Compound  Space group  System  Theory  Remark  Result
CdIn2SiP4  I-42m  Ni on Si's site, in the growth that favours it most  ML-r2SCAN+rVV10 with HSE06 band edges  further charges may be stable  defect formation energy E^f for a mid-gap Fermi level 2.0 eV
LuTi₂N₂(011)  Immm  -  ML-DFT (r2SCAN)  -  electron work function 3.6 eV
junction between YLuO₃ and calcium hafnate, strained to Sr₀.₅Pb₀.₅TiO₃ (001)  -  -  an ML model of a dielectric-dependent hybrid + SOC  this method failed a lab check  valence band discontinuity ΔEv (positive if higher in YLuO₃) 0.9 eV
AlSeCl₇  P1  point defect Se_Cl  ML-hybrid DFT (HSE06)  further charges may be stable  trap level Et − Ev (0/−1) 2.3 eV
ordered Hg₀.₂₅Zn₀.₇₅S  Pmn2₁  point defect Hgᵢ  ML-hybrid DFT (HSE06)  further charges may be stable  trap level Et − Ev (+1/0) 1.7 eV
silicon boron yttrium zirconium oxide glass (B/(Si+B+Y+Zr) = 0.11, Y/(Si+B+Y+Zr) = 0.09, Zr/(Si+B+Y+Zr) = 0.06)  -  -  ML-r2SCAN+rVV10  a learned potential made the glass  E_form -3.0 eV/atom
P3̄m1 SrMg₂Sb₂(0001)/Pm3̄m strontium zirconate (100)  -  -  ML-r2SCAN+rVV10  this method failed a lab check  separation work 1.4 J m-2
LiCuB7O14H5  R3m  -  ML-DFT (r2SCAN)  -  total (electronic + ionic) dielectric constant 8
F-terminated diamond(100)–Pd₃B interface  -  -  ML-r2SCAN with HSE06 band edges  this method failed a lab check  electron Schottky barrier 1.4 eV
Ca₁₆AuTi₁₅O₄₈  P1̄  -  ML-DFT (r2SCAN)  -  ΔEf -3.3 eV/atom
film of Fm3̄m Co₂FeAl(111) on Cm boron carbide (010)  -  -  ML-r2SCAN+rVV10 with HSE06 band edges  this method failed a lab check  electron Schottky barrier 2.3 eV
RbTl₂PbCl₅  Cmc2₁  -  ML-r2SCAN+rVV10  -  estimated bandgap energy 3.1 eV
Ag2In2Te3S  C2  Sn on In's site  ML-r2SCAN+rVV10 with HSE06 band edges  further charges may be stable  trap level Et − Ev (0/−1) 1.0 eV
MoReN  Pna21  -  ML-DFT (r2SCAN)  -  estimated bandgap energy 0.0 eV
Cs₂CuP(131)  Cmcm  -  ML-r2SCAN+rVV10  -  surface formation energy 0.3 J m-2
Tm₃Au₃Sb₄  I4̄3d  -  ML-hybrid DFT (HSE06)  4f levels left out  estimated bandgap energy 1.0 eV
film of Fm3̄m titanium nitride (100) on F4̄3m gallium phosphide (111)B  -  -  ML-r2SCAN+rVV10 with HSE06 band edges  this method failed a lab check  electron Schottky barrier 1.1 eV
Co₂BPSe₆  P2₁/c  -  ML-r2SCAN+rVV10  -  ΔEf -0.2 eV/atom
Fm3̄m lithium fluoride (100) deposited on P4₂/mnm tin dioxide (100)  -  -  ML-r2SCAN+rVV10 with HSE06 band edges  -  valence band discontinuity ΔEv (positive if higher in LiF) -1.8 eV
Mg₃Rh₂Ga₂  R3̄m  -  ML-DFT (r2SCAN)  -  Drude plasma frequency 5.4 eV
aluminum silicon boron oxide glass (Si/(Al+Si+B) = 0.35, B/(Al+Si+B) = 0.22)  -  -  ML-r2SCAN with HSE06's shift  a learned potential made the glass; this method failed a lab check  estimated E_Tauc 6.6 eV
amorphous Sb30Ga30Se40  -  -  ML-r2SCAN with HSE06's shift  a learned potential made the glass; this method failed a lab check  estimated E_Tauc 0.8 eV
Ca₃Bi₂O  Cmcm  -  ML-DFT (r2SCAN)  -  estimated bandgap energy 0.0 eV
MnCo2Si2  C2/m  -  ML-DFT (r2SCAN)  -  ΔEf -0.3 eV/atom
silicon strontium phosphorus oxide glass (Sr/(Si+Sr+P) = 0.37, P/(Si+Sr+P) = 0.17)  -  -  ML-r2SCAN+rVV10  a learned potential made the glass  E_form -3.1 eV/atom
amorphous SiO2/HfO2 with an oxide layer of 50% Mg and 50% Ti, at 10.9×10¹⁴ cations/cm²  -  -  ML-DFT (r2SCAN)  a learned potential made the glass; this method failed a lab check; the HfO2 is largely crystalline  gate threshold voltage shift -0.18 V
RbNbW8Se6S12  P63/mmc  -  ML-r2SCAN+rVV10  -  ΔEf -0.9 eV/atom
titanium aluminide (101) deposited on diplatinum silicide (100)  -  -  ML-r2SCAN+rVV10  this method failed a lab check  ideal work of separation (W_sep) 3.8 J m-2
bilayer Ru2PdS6  -  -  ML-r2SCAN+rVV10  this method failed a lab check  interfacial work of separation 0.46 J m-2
junction between In₀.₃₁₂₅Al₀.₃₇₅Ga₀.₃₁₂₅As₀.₂₅Sb₀.₇₅ and In₀.₇₅Ga₀.₂₅As₀.₃₇₅Sb₀.₆₂₅, strained to InAs (110)  -  -  ML-HSE06 + SOC  this method failed a lab check  conduction band discontinuity ΔEc (positive if higher in In₀.₇₅Ga₀.₂₅As₀.₃₇₅Sb₀.₆₂₅) -0.5 eV
Pnma MoO3(100) on P63mc InN(10-10)  -  -  ML-r2SCAN+rVV10 with HSE06 band edges  -  valence band discontinuity ΔEv (positive if higher in MoO₃) -2.1 eV
zinc oxide (0001̄)–ZrCr₂ interface  -  -  ML-DFT (r2SCAN)  -  specific interfacial energy -3.3 J m-2